Values estimated by a neural network

[an ML model of the study of a defect (r²SCAN+rVV10, against HSE06's band edges)] ordered In0.875Ga0.125Sb [#216], Mg on the Ga site (remark: further charges may be stable): defect's formation energy in mid-gap, under the growth that favours it = 0.3 eV
[ML-r²SCAN+rVV10 with HSE06 band edges] S3 Sn1 Zr1 [#62], N on the S site, at the allowed chemical potentials that minimize its formation energy (remark: further charges may be stable): formation energy with Fermi level in mid gap = 1.0 eV
[ML-r²SCAN+rVV10 with HSE06 band edges] As5 In3 Sr3 [#167], Ni on the Sr site, at the allowed chemical potentials that minimize its formation energy (remark: further charges may be stable): formation energy with Fermi level in mid gap = 1.7 eV
[ML-r²SCAN with HSE06 band edges] Ba3 O7 Sr4 [#71], Cl on the O site, at the allowed chemical potentials that minimize its formation energy (remark: further charges may be stable): formation energy with Fermi level in mid gap = 0.1 eV
[ML-r²SCAN with HSE06 band edges] Ba6 O21 Pb3 Sr1 Ti4 [#225], Pb antisite on the Ti site, at the allowed chemical potentials that minimize its formation energy (remark: further charges may be stable): formation energy with Fermi level in mid gap = 0.5 eV
[ML-r²SCAN+rVV10 with HSE06 band edges] ordered BeTe0.5Se0.5 [#8], Li on the Be site, at the allowed chemical potentials that minimize its formation energy (remark: further charges may be stable): formation energy with Fermi level in mid gap = 0.0 eV
[an ML model of the study of a defect (r²SCAN+rVV10, against HSE06's band edges)] O3 Ti1 Zn1 [#148], Sr on the O site (remark: further charges may be stable): defect's formation energy in mid-gap, under the growth that favours it = 3.1 eV
[an ML model of the study of a defect (r²SCAN+rVV10, against HSE06's band edges)] Re1 Te2 [#2], H interstitial defect (remark: further charges may be stable): defect's formation energy in mid-gap, under the growth that favours it = 1.5 eV
[ML-r²SCAN with HSE06 band edges] MgCd2S3 [Imm2], Au on S's site, in the growth that favours it most (remark: further charges may be stable): formation energy with Fermi level in mid gap = 1.8 eV
[ML-r²SCAN with HSE06 band edges] Ga1 O4 Sb1 [#12], Gd on the Sb site, at the allowed chemical potentials that minimize its formation energy (remark: further charges may be stable): formation energy with Fermi level in mid gap = 4.2 eV
[an ML model of the study of a defect (r²SCAN+rVV10, against HSE06's band edges)] V2O5 [Pnma], Si on V's site (remark: further charges may be stable): defect's formation energy in mid-gap, under the growth that favours it = 2.3 eV
[ML-r²SCAN+rVV10 with HSE06 band edges] Mg1 Na2 Te2 [#36], Mg antisite on the Na site, at the allowed chemical potentials that minimize its formation energy (remark: further charges may be stable): formation energy with Fermi level in mid gap = 0.0 eV